Estimates from a network trained on simulations for real and hypothetical materials (not simulated directly):

crystal  space group  system  functional  remark  result
CaY2Ag2O5  C2/m, #12  point defect Br_O, growth conditions most conducive to defect formation  ML-r2SCAN with HSE06 band edges  further charges may be stable  formation energy for EF in the middle of the band gap 2.33 eV
AlLaO3  R-3c, #167  point defect V_Al, growth conditions most conducive to defect formation  ML-r2SCAN with HSE06 band edges  further charges may be stable  formation energy for EF in the middle of the band gap 0.82 eV
CuCa2O3  P-3m1, #164  point defect Mn_i  an ML model of the study of a defect (r2SCAN, against HSE06's band edges)  further charges may be stable  E_form (mid-gap Fermi level, growth conditions favoring the defect) 3.59 eV
copper gallium telluride  I-42d, #122  point defect Mg_Ga, growth conditions most conducive to defect formation  ML-r2SCAN+rVV10 with HSE06 band edges  further charges may be stable  formation energy for EF in the middle of the band gap -0.04 eV